Approximate values: calculated results with some random noise added.

The predicted energy of the highest saddle point for an impurity jump for diffusion of the Zn(Al)-V(Al) complex in wurtzite aluminum nitride (q = -4) (remark: The guest and the vacancy have formal charges of one sign, so they may repel, and be kept together only by the definition), using approximate DFT-r2SCAN, is 1.48 eV.
Note that the approximate DFT-r2SCAN energy of the highest saddle point for an impurity jump for diffusion of the Au(Ir)-V(Ir) complex in fcc iridium is 1.4 eV.
The entry for diffusion of the Ta(Rh)-V(Rh) complex in fcc rhodium records the approximate DFT-r2SCAN energy of the highest saddle point for an impurity jump as about 2.34 eV.
Estimated energy of the highest saddle point for an impurity jump for diffusion of the In(Ga)-V(Ga) complex in zinc-blende gallium antimonide (q = -3) (approximate DFT-r2SCAN): about 0.92 eV.
Based on approximate DFT-r2SCAN, the energy of the highest saddle point for an impurity jump for vacancy-mediated vanadium diffusion on the rhodium sublattice in fcc rhodium is estimated at about 1.31 eV.
Evaluating the energy of the highest saddle point for an impurity jump for diffusion of the Se(As)-V(As) complex in zinc-blende aluminum arsenide (q = -2) with approximate DFT-r2SCAN gives 2.53 eV.
If you need the energy of the highest saddle point for an impurity jump for diffusion of the S(O)-V(O) complex in rutile germanium dioxide (q = 0), approximate DFT-r2SCAN gives 1.7 eV.
If approximate DFT-r2SCAN is used for diffusion of the Ti(Ga)-V(Ga) complex in zinc-blende gallium antimonide (q = -2), the resulting energy of the highest saddle point for an impurity jump is 0.72 eV.
For diffusion of the Mg(Pt)-V(Pt) complex in fcc platinum, approximate DFT-r2SCAN gives the energy of the highest saddle point for an impurity jump as about 0.5 eV.
Checked the approximate DFT-HSE06 energy of the highest saddle point for an impurity jump for Sn migration by the vacancy mechanism in HfO2 (Pca21, polar orthorhombic, on Hf's site, paired with a vacancy of Hf, charge -4) (remark: The r2SCAN search in the smaller supercell gave a path whose top lies 0.5 eV above this path's highest saddle in that same cell; The r2SCAN search in 96 sites also met a path whose top is at only about 2.2 eV) and got 2.10 eV.
Applied to diffusion of the S(O)-V(O) complex in rhombohedral lanthanum aluminate (q = +2), approximate DFT-r2SCAN gives the energy of the highest saddle point for an impurity jump as 1.22 eV.
Going by approximate DFT-r2SCAN, the energy of the highest saddle point for an impurity jump for diffusion of the N(C)-V(C) complex in diamond-cubic carbon (q = 0, unpaired electrons: 1) should be about 4.04 eV.
Based on approximate DFT-r2SCAN, the energy of the highest saddle point for an impurity jump for diffusion of the Ni(Ta)-V(Ta) complex in bcc tantalum is estimated at about 1.76 eV.
Question: For Cu migration by the vacancy mechanism in ZnSe (F-43m, zinc-blende, on Zn's site, paired with a vacancy of Zn, charge -2, unpaired electrons: 1), what is the energy of the highest saddle point for an impurity jump in approximate DFT-r2SCAN? Answer: 1.3 eV.
